Estimates, from a fitted model

For each compound: ML-estimated atomic volume [Å³]; ML-estimated bulk modulus [GPa]
Zn7Si39 (Cmc21) | 18.54 91
Nb4Co2HCS13 | 18.88 48.3
H12PtC4S2F2 | 10.45 12.5
CsCu3P3O10F4 | 14.02 31.4
Cu3Mg4SmO12 | 10.11 155
FeHo3Nd3 | 29.4 42.6
YbB2Pt3 | 13.66 208
RuVMnO6 | 11.06 123
Cu3Cs6Br10 | 38.2 12.8
MoHBr | 16.24 30.9
Li2Be4B4O11 | 8.66 76
Ba0.7La0.3B6 | 10.87 154
PbMnTl2N6O12 | 13.97 34.3
Sr2Fe2Te2P2O13 | 13.59 63
CrTi2S4 | 17.04 87
IrPH5C6O3 | 12.10 14.8
Zn2GaCuPt4 | 14.19 194
GeO0.1Se0.9 | 23.1 33.9
Cl2K2N2O4Y | 19.45 21.7
NdGe12Ru4 (No. 204) | 17.19 133
Hg3La2O6 | 17.01 78
HfCaTeO6 | 13.24 116
KH4Zr6SBr3N2 | 16.65 65
CdSb2Ag12Cr18O6F12 | 14.06 87